Estimates, from a fitted model

Columns: ML-estimated highest Γ-point phonon frequency [cm⁻¹]; ML-estimated Young's modulus [gigapascals]; ML-estimated volume per atom [Å³]; ML-estimated formation enthalpy [eV/at.]
Nd3SbO7: 742 190 14.19 -3.20
Ag3TaO8: 785 90 12.68 -0.83
Rb2CuH4O8: 2559 25 13.02 -0.89
Ce2Ti2N2O5: 791 230 12.08 -3.05
Cu3TeS3Br: 338 54 21.1 -0.29
CaHfF6: 629 65 18.38 -4.10
SrCu2TeO6: 782 120 12.60 -1.59
Cl2N4 (space group P21/c): 1716 9 21.3 0.34
Mg0.1Sn0.9TiNi: 296 160 17.17 -0.55
NiS1.9Se0.1: 460 140 15.60 -0.42
Ti0.76Nb0.24C: 668 490 10.61 -0.94
Ca2CuWO6: 866 170 11.61 -2.53
Co0.1Sn2.9AsO4F3: 860 43 16.40 -1.93
LaGa6Sb3P4: 365 90 23.6 -0.50
InI1.97Br0.03: 186 15 42.3 -0.54
Sm(InO2)3: 635 160 13.47 -2.39